According to ML-r2SCAN, La<sub>3</sub>Pt<sub>8</sub>Au [R3m, #160] has a wavelength (dip in reflectance) of 611 nm.
At the ML-r2SCAN level, BaMoGe [P6<sub>3</sub>/mmc, #194] shows a wavelength (dip in reflectance) of 538 nm.
At the ML-r2SCAN level, CaPaOAg [F-43m] shows a wavelength (dip in reflectance) of 545 nm.
According to ML-r2SCAN, YbZn<sub>2</sub>In<sub>2</sub>Ag [P222<sub>1</sub>, #17] has a wavelength (dip in reflectance) of 572 nm.
At the ML-r2SCAN level, Sn<sub>7</sub>S<sub>8</sub> [Fm-3m, #225] shows a wavelength (dip in reflectance) of 641 nm.
According to ML-r2SCAN, TiTa<sub>4</sub>Nb<sub>3</sub> [P4/mmm, #123] has a wavelength (dip in reflectance) of 545 nm.
At the ML-r²SCAN+U level, Mn<sub>2</sub>IrO<sub>6</sub> [P4<sub>2</sub>/mnm, #136] shows a wavelength (dip in reflectance) of 541 nm.
According to ML-r²SCAN+rVV10, Y<sub>4</sub>PtTe<sub>2</sub>S [P2/m, #10] has a wavelength (dip in reflectance) of 603 nm.
According to ML-r2SCAN, CuAgNi<sub>3</sub> [P2<sub>1</sub>/m, #11] has a wavelength (dip in reflectance) of 480 nm.
At the ML-r2SCAN level, In<sub>3</sub>CO<sub>2</sub> [Immm, #71] shows a wavelength (dip in reflectance) of 567 nm.
According to ML-r2SCAN, Ti<sub>2</sub>Sn<sub>5</sub> [I4/mmm, #139] has a wavelength (dip in reflectance) of 457 nm.
According to ML-r²SCAN+rVV10, Sc<sub>4</sub>AsS<sub>3</sub> [I4/mmm, #139] has a wavelength (dip in reflectance) of 549 nm.